compound	space group	system	method	remark	(+1/0) donor level above the valence band [eV]
zinc orthostannate	No. 74	arsenic dopant on a tin site	ML-r2SCAN with HSE06 band edges	further charges may be stable	2.72